Estimates, from a fitted model

Columns: ML-estimated band-gap energy [eV]; ML-estimated volume per atom [Å³]; ML-estimated linear thermal expansion coefficient [ppm/K]; ML-estimated zero-frequency dielectric constant
CuSe7SiY3 = 2.08, 22.8, 11, 15
BiZn2O4 = 2.00, 12.86, 10, 17
K2CdSe1.92P0.08O6 = 4.75, 16.17, 25, 9
Al6C10Pb = 1.62, 11.98, 7.9, 16
As3LiSi2 = 1.66, 21.3, 7.1, 12
As0.04N0.96 = 6.10, 17.96, 33, 3.2
Zn0.98Co0.02O = 3.34, 12.02, 4.7, 9
Ga2SI2O11 = 4.46, 13.81, 19, 9
WSe0.16S1.84 = 1.99, 17.96, 7.3, 11
Ba4O28Te6Tl7Y3 = 2.98, 16.39, 15, 21
MgYb1.2Er0.8Se4 = 2.11, 26.5, 8, 12
AgEuS3Sc = 1.78, 21.0, 13, 19
In6SnTe10 = 0.95, 34.9, 13, 19
C0.9Se0.1 (Fd-3m) = 2.66, 11.34, 11, 5.0
Cu2Ge0.94Si0.06TeSe2 = 0.82, 23.0, 10, 15
GaNaS3 = 2.83, 23.0, 17, 8